# Approximate values from a learned model for real and hypothetical materials

We ran ML-r2SCAN on a (111)-oriented orthorhombic Y2B surface in #70 and found that its workfunction is 2.81 eV. We ran ML-r2SCAN on a (130)-oriented orthorhombic YTa2N4 surface in #63 and found that its workfunction is 2.34 eV.